Estimates, from a fitted model

For each compound: ML-estimated band gap [eV]; ML-estimated formation enthalpy [eV/atom]; ML-estimated Debye temperature [K]; ML-estimated melting point [K]; ML-estimated average atomic volume [Å³]
SrBiP2IO7 3.19 -2.3 289 1244 16.19
Ag$_{2}$GeSe$_{1.69}$S$_{1.31}$ 1.50 -0.26 180 891 23.5
Cd$_{0.04}$In$_{0.96}$Te$_{0.03}$P$_{0.97}$ 1.37 -0.33 289 1244 25.6
MnTe$_{2}$O$_{5}$I 2.97 -1.2 225 960 17.70
PrZnV$_{0.6}$As$_{0.4}$O 0.43 -1.9 310 1747 16.68
K$_{2}$PdC$_{4}$Se$_{4}$N$_{4}$ 2.59 -0.07 169 517 21.9
sodium potassium sulfide (Na$_{0.6}$K$_{1.4}$S) 3.07 -1.3 274 1089 28.3
Cs2LiErCl6 7.55 -2.5 194 1010 28.7
NaNd$_{2}$Al$_{2}$H$_{7}$O$_{9}$ 5.65 -2.3 464 1060 9.46
cesium europium phosphide (Cs$_{2}$Eu$_{3}$P$_{4}$) 0.95 -1.1 182 1370 32.2
Rb$_{2}$SnBr$_{5.79}$I$_{0.21}$ 2.62 -1.4 126 796 34.6
Cs$_{2}$SnBr$_{3.45}$Cl$_{2.55}$ 3.53 -1.6 119 786 33.7
potassium tin phosphide (KSnP) 1.06 -0.46 257 953 29.4
nickel lead oxide (Ni$_{0.99}$Pb$_{0.01}$O) (Fm$\bar{3}$m) 3.77 -1.2 584 2189 9.12
Cu$_{2}$CdGeS$_{0.45}$Se$_{3.55}$ 1.37 -0.41 236 1078 22.6
KSbTe$_{2}$ 0.50 -0.56 163 913 35.5
K$_{2}$AgC$_{3}$N$_{3}$O$_{3}$ (P2$_{1}$/c) 3.87 -0.76 214 538 16.80
HTa3(TbO3)4 3.01 -3.3 406 2176 12.14
HoNi0.782SbPd0.138 (F-43m) 0.16 -1.0 309 1730 21.2
Tb3CrS6 1.37 -2.0 314 1775 20.1
calcium europium zinc arsenide (Ca$_{0.05}$Eu$_{0.95}$Zn$_{2}$As$_{2}$) 1.10 -0.8 268 1481 22.3
Li$_{0.95}$Zn$_{0.1}$Si$_{1.9}$Ga$_{0.05}$N$_{3}$ 5.88 -1.3 921 1830 9.91
MgAg$_{2}$SiSe$_{4}$ 2.50 -0.63 197 1117 24.5
nickel iron oxide (Ni$_{0.96}$Fe$_{0.04}$O) 3.69 -1.3 589 2057 9.14
CuSnO3 2.73 -1.4 393 1723 11.75
Zn0.42Cd0.58Te 1.82 -0.53 181 1288 31.0
Li$_{10}$Dy$_{3}$Nb$_{2}$Ga$_{3}$O$_{19}$ 4.20 -2.7 501 1588 10.51
Cs$_{2}$CdTeGeSe$_{3}$ 2.09 -0.9 139 1006 34.8
Yb$_{2}$Se$_{4}$SO$_{14}$ (P$\bar{1}$) 3.65 -1.8 287 999 14.57
ZnAsO$_{3}$ 4.28 -1.6 372 1120 12.67
Na$_{4}$CrFePd$_{2}$O$_{7}$ 1.24 -1.7 445 1343 11.39
MnAs$_{3}$Ge (C2/m) 0.69 -0.18 272 958 20.2